Approximate values: calculated results with some random noise added.

The value we adopt for the approximate PBE0 binding energy (positive if they attract) (Al_Si(-1) + C_O(-2) → Al_Si–C_O(-3)) of the Al(Si)-C(O) complex in low quartz (silica) (remark: Al_Si–C_O(-3) has rearranged away from the named sites; Al_Si–C_O(-3) may not be converged) is -1.74 eV.
Next is the In(Ga)-Hᵢ complex in wurtzite gallium nitride, where approximate HSE06 hybrid DFT puts the binding energy (positive if they attract) (In_Ga(0) + H_i(-1) → In_Ga–H_i(-1)) at -0.06 eV.
For the binding energy (positive if they attract) (B_Si(-1) + Mg_Si(-1) → B_Si–Mg_Si(-2)) of B on Si's site next to Mg on Si's site in α-quartz SiO2 (P3221), approximate r2SCAN meta-GGA yields 0.23 eV.
As for the Ti(Al)-Zr(Al) complex in α-alumina (R3̄c, #167), the binding energy (positive if they attract) (Ti_Al(0) + Zr_Al(+1) → Ti_Al–Zr_Al(+1)) with approximate PBE0 comes out at about 0.40 eV.
In this work, the binding energy (positive if they attract) (Fermi level at mid-gap) for the F(O)-Sr(La) complex in rhombohedral lanthanum aluminate at the approximate HSE06 hybrid DFT level is about 0.0 eV.
For the binding energy (positive if they attract) (F_O(-1) + H_i(+1) → F_O–H_i(0)) for the F(O)-Hᵢ complex in alpha-quartz germanium dioxide, the approximate r2SCAN meta-GGA value is about 0.69 eV.
The approximate HSE06 hybrid DFT data give the binding energy (positive if they attract) (C_N(+3) + Ca_Al(+1) → C_N–Ca_Al(+4)) for C on N's site next to Ca on Al's site in wurtzite AlN (P63mc) (remark: C_N–Ca_Al(+4) may not be converged) as about 3.66 eV.
The short answer is that the approximate r2SCAN meta-GGA binding energy (positive if they attract) (Al_Si(-1) + H_i(-1) → Al_Si–H_i(-2)) for Al on Si's site next to interstitial H in 4H-SiC (P63mc) is about -0.26 eV.
We report the approximate HSE06 hybrid DFT binding energy (positive if they attract) (C_N(-1) + Hf_Al(+1) → C_N–Hf_Al(0)) for the C(N)-Hf(Al) complex in wurtzite aluminum nitride (P6₃mc, #186) as 0.77 eV.
[approximate HSE06 hybrid DFT] The binding energy (positive if they attract) (P_C(+1) + N_i(+1) → P_C–N_i(+2)) for the P(C)-Nᵢ complex in 4H-silicon carbide (remark: N_i can rearrange into a lower defect) is -0.8 eV.
Turning to the N(O)-Zr(Al) complex in sapphire (alumina), the approximate PBE0 binding energy (positive if they attract) (N_O(-1) + Zr_Al(0) → N_O–Zr_Al(-1)) amounts to about 0.16 eV.
